Crystal	Space group	System	Method	Solution energy E_sol (elemental solute reference) [eV]
Ti	P63/mmc	dilute Pd solute	ML-r2SCAN	-0.73
tungsten (W)	-	isolated Cu solute atom	ML-r2SCAN	1.63
niobium metal (Nb)	-	isolated La solute atom	ML-r2SCAN	2.02
body-centered cubic germanium	Im-3m	isolated Al solute atom	ML-r2SCAN	0.10